Crystal & Symmetry & Case & Theory & Work function φ [eV] \\
\hline
Al$_{8}$Cu$_{9}$Rh & P-3m1 & (0001) face & ML-r²SCAN & 4.56 \\
Pt$_{4}$Tb$_{2}$Ge$_{3}$ & Cmce & (131) face & ML-r²SCAN & 4.17 \\
Ti4Cr2In5 & P2/m & (100) surface & ML-r²SCAN & 4.41 \\
Li2ScIn2Co4Sn & Cmmm & (130) surface & ML-r²SCAN & 3.71 \\